Machine-learning estimates, not calculations

## HfO2 (Pca21), Cu on Hf's site next to La on Hf's site
surrogate DFT-HSE06 results
binding energy E_b ((Cu_Hf-La_Hf)^{2-} formed from Cu_Hf^{-} + La_Hf^{-}, isolated defects minus complex): 0.67 eV